# Predictions of a model fitted to DFT for real and hypothetical materials

Task: estimate the ML-r2SCAN+rVV10 with HSE06 band edges result for InSe(0001) [R3m] with a Ba3Nb2O8(0001) [R-3m] overlayer.
Answer: valence offset (film less substrate) -0.15 eV

Task: estimate the ML-r2SCAN+rVV10 result for non-crystalline lithium tin oxide (Li0.58Sn0.42O1.13) (remark: a learned potential made the glass).
Answer: Young's modulus 100 GPa

Q: What does ML-HSE06 hybrid DFT give for Y18FeMo5O36 [P-3]?
A: The estimated band gap is 1.73 eV.

Task: estimate the ML-r2SCAN+rVV10 result for the VTe2–1L WSe2 interface.
Answer: unrelaxed work of separation 0.29 J/m²

Q: What does ML-r2SCAN+rVV10 give for the Pd(100)–1L WSSe (Se side down) interface?
A: The unrelaxed work of separation is 1.32 J/m².

Q: What does ML-r2SCAN+rVV10 give for MgSb4Te [P21]?
A: The estimated band gap is 0.39 eV.

Q: What does ML-r2SCAN meta-GGA give for tetragonal GaHf2Pd [P4/mmm, #123]?
A: The estimated band gap is 0.00 eV.

Task: estimate the ML-HSE06 hybrid DFT result for tetragonal SV2 [P4/nmm, #129].
Answer: estimated band gap 0.00 eV

Q: What does ML-HSE06 + spin-orbit coupling give for ZnS0.5Te0.5/In0.3125Al0.6875As0.6875P0.3125 on Al0.4375Ga0.5625P(001) (remark: this method failed a lab check)?
A: The electron barrier from the first layer into the second is -0.43 eV.

Q: What does ML-HSE06 on a learned potential's paths give for Cu migration by the vacancy mechanism in CuGeO3 [R-3] (charge: 2, path: the easiest)?
A: The migration barrier is 1.92 eV.

Q: What does ML-HSE06 on a learned potential's paths give for Zn migration by the vacancy mechanism in ZnV2O6 [C2/m] (charge: 2, path: the easiest)?
A: The migration barrier is 0.66 eV.

Q: What does ML-r2SCAN+rVV10 give for non-crystalline titanium tantalum niobium oxide (Ti0.44Ta0.41Nb0.15O2.28) (remark: a learned potential made the glass)?
A: The formation energy is -3.10 eV/atom.

Task: estimate the ML-r2SCAN meta-GGA result for orthorhombic Ga2GeInSc [Imm2, #44].
Answer: bulk modulus 71 GPa

Q: What does an ML model of a dielectric-dependent hybrid + spin-orbit coupling give for the AgNbO3/KTaO3 heterojunction, pseudomorphic on Sr0.5Ca0.5Zr0.25Ti0.75O3(001) (remark: this method failed a lab check)?
A: The hole barrier from the first layer into the second is 1.08 eV.

Task: estimate the ML-r2SCAN+rVV10 result for non-crystalline hafnium silicon yttrium oxide (Hf0.47Si0.3Y0.23O1.885) (remark: a learned potential made the glass).
Answer: density 6.39 g/cm³

Task: estimate the ML-r2SCAN meta-GGA result for a (110)-oriented orthorhombic IrPSi surface [Pmn21, #31].
Answer: surface energy 1.69 J/m²